Estimates, from a fitted model

For each compound: ML-estimated band gap E_g [eV]; ML-estimated Debye temperature [K]; ML-estimated formation enthalpy [eV atom⁻¹]
CdCaS<sub>2</sub> = 3.16, 311, -1.59
Sr0.5Eu0.5O = 1.72, 367, -3.15
PbMo<sub>0.8</sub>W<sub>0.2</sub>O<sub>4</sub> = 3.44, 236, -1.82
Dy<sub>0.43</sub>Tb<sub>0.57</sub>ScO<sub>3</sub> = 5.42, 512, -3.90
GaZnYO<sub>4</sub> = 4.24, 496, -2.77
CoLi<sub>5</sub>HO<sub>4</sub> = 3.33, 558, -1.82
BaV2Zn3I4O19 = 2.64, 281, -1.40
CsCuZr<sub>0.85</sub>Pb<sub>0.15</sub>O<sub>3</sub> = 2.36, 276, -2.29